ML estimates (not calculations)

We ran ML-PBEsol + spin-orbit coupling on Y2Mg28Sc2Ta (space group Cmmm) and found that its resistivity at 300 K is 42.4 μΩ cm.
When Ca₂La₂Ta₂NiIrPd₁₅ (space group No. 99) is calculated with ML-DFT (PBEsol), the resistivity at 300 K is 15.6 μΩ cm.
When NdPtAl (space group No. 62) is calculated with ML-r2SCAN meta-GGA, the resistivity at 300 K is 57 μΩ cm.
When Ti3Ru2Pd (space group P4/mmm) is calculated with ML-DFT (PBEsol), the resistivity at 300 K is 26.7 μΩ cm.
We ran ML-r2SCAN meta-GGA on IrSb (space group No. 194) and found that its resistivity at 300 K is 23.5 μΩ cm.
When Sc2BiO (space group P4/nmm) is calculated with ML-DFT (PBEsol), the resistivity at 300 K is 41.5 μΩ cm.
We ran ML-r2SCAN meta-GGA on Y2RuSi (space group Pm) and found that its resistivity at 300 K is 88 μΩ cm.
When Mg3ZrTa3Zn2 (space group Pn-3m) is calculated with ML-r2SCAN meta-GGA, the resistivity at 300 K is 38.3 μΩ cm.
When Nd2IrAg (space group P21/m) is calculated with ML-r2SCAN meta-GGA, the resistivity at 300 K is 36.8 μΩ cm.
We ran ML-r2SCAN meta-GGA on Zr₈In₄AsPC₂ (space group No. 164) and found that its resistivity at 300 K is 45.6 μΩ cm.
When Cu₉AgP₃Au (space group No. 12) is calculated with ML-r2SCAN meta-GGA, the resistivity at 300 K is 22.3 μΩ cm.
When Ba₄AuO (space group No. 11) is calculated with ML-DFT (PBEsol), the resistivity at 300 K is 104 μΩ cm.
We ran ML-r2SCAN meta-GGA on BaCu₄In (space group No. 216) and found that its resistivity at 300 K is 38.3 μΩ cm.
When LaMn₅P₃ (space group No. 63) is calculated with ML-PBEsol + spin-orbit coupling, the resistivity at 300 K is 172 μΩ cm.
When GdTa₂Nb₂₈Rh₃ (space group No. 14) is calculated with ML-DFT (PBEsol), the resistivity at 300 K is 43.4 μΩ cm.
When La₃Al₁₅V₂Co₆Ni₃Rh₃ (space group No. 47) is calculated with ML-r2SCAN meta-GGA, the resistivity at 300 K is 36.4 μΩ cm.
We ran ML-r2SCAN meta-GGA on Tb₅SnTe₅ (space group No. 12) and found that its resistivity at 300 K is 34.8 μΩ cm.
We ran ML-r2SCAN meta-GGA on Li₂AgFe (space group No. 216) and found that its resistivity at 300 K is 16.2 μΩ cm.
When Pt₂MgIn (space group No. 123) is calculated with ML-r2SCAN meta-GGA, the resistivity at 300 K is 5.5 μΩ cm.
We ran ML-r2SCAN meta-GGA on Zr2Ga4C5 (space group R-3m) and found that its resistivity at 300 K is 55 μΩ cm.
When Ba₇LaO₈ (space group No. 225) is calculated with ML-DFT (PBEsol), the resistivity at 300 K is 40.5 μΩ cm.
We ran ML-DFT (PBEsol) on Co₃Zn (space group No. 156) and found that its resistivity at 300 K is 6.4 μΩ cm.
We ran ML-PBEsol + spin-orbit coupling on LiGa (space group No. 141) and found that its resistivity at 300 K is 23.3 μΩ cm.
When Hf₃AuC (space group No. 63) is calculated with ML-r2SCAN meta-GGA, the resistivity at 300 K is 47 μΩ cm.